Predictions of a model fitted to DFT (not calculations).

Compound  Symmetry  Method  High-frequency dielectric constant ε∞ (r2SCAN)
CuMn₂BaS₄  P2₁2₁2₁  ML-r2SCAN meta-GGA  6.52